Estimates from a network trained on simulations for materials that may not exist (not calculations):

crystal  symmetry  functional  electronic density of states at the Fermi level N(EF) [per eV per atom]
Cs3MnCr8S16  R3m, #160  ML-r2SCAN meta-GGA  0.314
Be17In7Co2CuW2  I4/mmm, #139  ML-r²SCAN+rVV10  0.264
Y2Pt4ZnGe3  P-4m2, #115  ML-r2SCAN meta-GGA  0.484
Ag3Ca7Ba2  P2/m  ML-r2SCAN meta-GGA  0.84
Zr9Ti4V2Ir9  Amm2, #38  ML-r2SCAN meta-GGA  0.605
YPd2In2  C2/m, #12  ML-r2SCAN meta-GGA  0.366
Sr2PdAg3In4  P-4m2  ML-r2SCAN meta-GGA  0.477
Be2ZnTaO6  Fm-3m, #225  ML-r2SCAN meta-GGA  0.309
Zr3NiIr3  C2/m  ML-r2SCAN meta-GGA  0.588
Ca2YRh3As4  P-4m2, #115  ML-r2SCAN meta-GGA  0.499
Th3TiP2SeS  P4/mmm, #123  ML-r2SCAN meta-GGA  0.471
Sr2PtSi3  Fmmm, #69  ML-r2SCAN meta-GGA  0.373
Sr2AgAl7  P-4m2  ML-r2SCAN meta-GGA  0.244
Sc2CuPtGa4  Amm2, #38  ML-r2SCAN meta-GGA  0.246
Ta3Nb2Ga2  P-1, #2  ML-r2SCAN meta-GGA  0.648
Sc5GaSb3  P6_3/mcm, #193  ML-r2SCAN meta-GGA  0.699